Estimates from a network trained on simulations (not first-principles results).

tetragonal Fe4Rh5 (0 0 1) surface (space group #139) / ML-r2SCAN meta-GGA / surface energy σ: 2.37 J m⁻²
monoclinic Ge8BLi5 (space group #8) / ML-r²SCAN+rVV10 / estimated VBM–CBM gap: 0.71 eV